ML estimates for real and hypothetical materials (not calculations):

According to ML-r2SCAN + SOC, Ba1 Cs2 Hf2 O6 [No. 139] has a conduction-band spin-splitting coefficient α of 0.0000 eV Å.
At the ML-r2SCAN + SOC level, Ca1 Mg1 N3 Na1 Zn2 [No. 129] shows a conduction-band spin-splitting coefficient α of 0.0000 eV Å.
According to ML-r2SCAN + SOC, Cl2 F2 Hg1 K2 [No. 139] has a conduction-band spin-splitting coefficient α of 0.0000 eV Å.
According to ML-r2SCAN + SOC, Bi1 Cl1 O3 Sr2 [No. 148] has a conduction-band spin-splitting coefficient α of 0.0000 eV Å.
At the ML-r2SCAN + SOC level, As1 Bi1 Ca1 F10 [No. 14] shows a conduction-band spin-splitting coefficient α of 0.0000 eV Å.
According to ML-r2SCAN + SOC, C$_{10}$H$_{20}$WN$_2$O$_2$ [No. 2] has a conduction-band spin-splitting coefficient α of 0.0000 eV Å.
According to ML-r2SCAN + SOC, As1 Ca6 Hf2 K1 O16 W1 [No. 2] has a conduction-band spin-splitting coefficient α of 0.0000 eV Å.
According to ML-r2SCAN + SOC, CaMg30ZnO32 [P4/mmm] has a conduction-band spin-splitting coefficient α of 0.0000 eV Å.